Estimates, from a fitted model

Update: Ba2Pt3B ML-estimated Debye temperature is 178 K.
Update: AuPd4Yb ML-estimated Debye temperature is 232 K.
Update: CoInAsO ML-estimated Debye temperature is 270 K.
Update: tetragonal Nb5Be2Nd (No. 139) ML-estimated Debye temperature is 290 K.
Update: Ga0.9315Si0.081V0.975Ti1.0125 ML-estimated Debye temperature is 418 K.
Update: W2Os3Sc ML-estimated Debye temperature is 333 K.
Update: TbIrGa2 ML-estimated Debye temperature is 166 K.
Update: NaAl0.99Ga0.01Si ML-estimated Debye temperature is 373 K.
Update: Ti0.05Nb11W0.95 ML-estimated Debye temperature is 315 K.